Estimates, from a fitted model

compound | ML-estimated C33 [gigapascals]
F7Na3Ti = 73
K2HfPd2Cl10 = 27
SnGeO4 = 480
As0.15P0.85 = 51
RbHgAuBr5 = 26
ZnMo3H6C5 = 170